| compound | space group | case | method | activation energy for migration [eV] |
|---|---|---|---|---|
| Co3C | Pm-3m | Co migration by the interstitial mechanism, charge: 1, path: the easiest | ML-HSE06 on a learned potential's paths | 0.79 |
| Ta2CuLiO6 | R3, no. 146 | Ta vacancy hopping, ion charge: 3, path: the easiest | ML-r2SCAN on a learned potential's paths | 2.68 |
| Co2TiGe3 | P4/mmm, no. 123 | Ti vacancy hopping, path: the easiest | ML-r2SCAN on a learned potential's paths | 2.18 |
| Pt4NiCo | P3m1, no. 156 | Co vacancy hopping, path: the easiest | ML-r2SCAN on a learned potential's paths | 1.35 |
| CoMg2Ge2O7 | P-42_1m, no. 113 | Mg vacancy hopping, ion charge: 2, path: the easiest | ML-HSE06 on a learned potential's paths | 1.15 |
| InAs | F-43m, no. 216 | In vacancy hopping, ion charge: 3, path: the easiest | ML-r2SCAN+rVV10 on a learned potential's paths | 1.49 |
| AmOCl | P4/nmm, no. 129 | interstitial Cl (Cl_i) diffusion, path: the easiest | ML-r2SCAN+rVV10 on a learned potential's paths | 0.14 |
| Sn2S | P6_3/mmc, no. 194 | interstitial S (S_i) diffusion, path: the easiest | ML-r2SCAN on a learned potential's paths | 0.46 |
| Co4CuS8 | F-43m, no. 216 | S vacancy hopping, path: the easiest | ML-r2SCAN on a learned potential's paths | 1.20 |
| CaGa4O7 | Imm2 | Ca migration by the interstitial mechanism, charge: 2, path: the easiest | ML-HSE06 on a learned potential's paths | 0.80 |
| MoRaO4 | I4_1/a, no. 88 | Ra vacancy hopping, ion charge: 2, path: the easiest | ML-HSE06 on a learned potential's paths | 1.51 |
| SrGa2HfN4 | I-42m | Sr migration by the interstitial mechanism, charge: 2, path: the easiest | ML-r2SCAN on a learned potential's paths | 0.69 |
| TiSc4Y4Sb3S4 | Pm, no. 6 | interstitial S (S_i) diffusion, path: the easiest | ML-r2SCAN+rVV10 on a learned potential's paths | 1.33 |
| CuBaAs | P2_13, no. 198 | interstitial Cu (Cu_i) diffusion, ion charge: 3, path: the easiest | ML-r2SCAN+rVV10 on a learned potential's paths | 0.32 |
| CaAgP | P21/m | Ag migration by the vacancy mechanism, charge: 3, path: the easiest | ML-r2SCAN+rVV10 on a learned potential's paths | 0.74 |
| InTl2NaGe2F14 | Fm-3m, no. 225 | interstitial F (F_i) diffusion, ion charge: -1, path: the easiest | ML-r2SCAN on a learned potential's paths | 0.44 |
| Mg2Si3O8 | P4332 | Mg migration by the interstitial mechanism, charge: 2, path: the easiest | ML-r2SCAN on a learned potential's paths | 1.88 |
| IrLa3Se7 | Cmcm, no. 63 | La vacancy hopping, ion charge: 3, path: the easiest | ML-HSE06 on a learned potential's paths | 1.33 |
| Ru5Mg3P4 | Pm, no. 6 | interstitial Mg (Mg_i) diffusion, path: the easiest | ML-r2SCAN on a learned potential's paths | 0.58 |
| InNaTe2 | I-42d, no. 122 | Na vacancy hopping, ion charge: 1, path: the easiest | ML-HSE06 on a learned potential's paths | 0.32 |
| LaBaOF3 | P4/nmm, no. 129 | O vacancy hopping, ion charge: 1, path: the easiest | ML-HSE06 on a learned potential's paths | 0.78 |
| MgTe | F-43m | Mg migration by the interstitial mechanism, charge: 2, path: the easiest | ML-r2SCAN on a learned potential's paths | 0.73 |
| Ir2CdSe4 | Fd-3m, no. 227 | Se vacancy hopping, ion charge: -2, path: the easiest | ML-HSE06 on a learned potential's paths | 1.65 |
| PbMn2O9P2 | C2, no. 5 | Pb vacancy hopping, ion charge: 2, path: the easiest | ML-r2SCAN+U on a learned potential's paths | 2.15 |